# Predictions of a model fitted to DFT for real and hypothetical materials (not first-principles results)

According to ML-r2SCAN, monoclinic Be<sub>3</sub>AlF<sub>9</sub> in Cc, no. 9 has a hole density-of-states effective mass of 16.5 mₑ.
At the ML-r2SCAN+rVV10 level, tetragonal ZnMnS<sub>2</sub> in P-4m2, no. 115 shows a hole density-of-states effective mass of 3.33 mₑ.